Q: What does ML-r2SCAN+rVV10 give for a (100) slab of Li2Sn2Te3 in P21/c?
A: The ionization potential is 4.38 eV.

Q: What does ML-r2SCAN+U give for MoO4Sc in C2/c?
A: The electron effective mass is 1.91 m_e.